Values estimated by a neural network for real and hypothetical materials

At the ML-r2SCAN with HSE06's shift level, amorphous Si46Al31B23 oxide (remark: a learned potential made the glass; this method failed a lab check) shows an estimated Tauc optical gap of 6.89 eV.
According to ML-evGW0, RuIn3 [P42/mnm] has an estimated bandgap energy of 0.56 eV.
According to ML-r2SCAN+rVV10, I41/amd Sn(110) on I4/mmm Ba4Sb2O(101) (remark: this method failed a lab check) has an ideal work of separation of 0.98 J m⁻².
According to ML-r2SCAN+rVV10, amorphous (ZrO2)0.455(Al2O3)0.198(SiO2)0.347 (remark: a learned potential made the glass) has a Young's modulus of 112 GPa.
At the ML-r2SCAN+rVV10 with HSE06 band edges level, the Sc2Se3 (001) (Fddd)/ZnO (10-10) (P6_3mc) heterojunction shows a ΔEv (Sc2Se3 relative to ZnO) of 1.78 eV.
At the ML-r2SCAN+rVV10 level, amorphous Zn0.8La0.2O0.8N0.2 (remark: a learned potential made the glass) shows an energy of formation from the elements of -1.75 eV atom⁻¹.
At the ML-r2SCAN+rVV10 level, triclinic Cs2BeF4(010) [P1] (from the bulk band edges) shows an IP of 7.17 eV.
According to ML-r2SCAN on a learned potential's paths, Zn migration by the vacancy mechanism in Zn16S15 [I-43m] (charge: 1, path: the easiest) has an activation barrier for hopping of 1.26 eV.